Estimates, from a fitted model

For each compound: ML-estimated formation enthalpy [eV per atom]; ML-estimated atomic volume [Å³ per atom]
KNp2Te6: -1.0, 33
YThIn5 (space group P4/mmm, tetragonal): -0.50, 26
U5Ga4 (space group P63/mcm, hexagonal): -0.30, 22
U0.15Al0.85Sn3 (space group Pm-3m, cubic): -0.13, 24
PaF5: -3.9, 15.4
UAs4: -0.54, 21
USi3Pt: -0.63, 17.2
ThRu3C4: -0.19, 12.2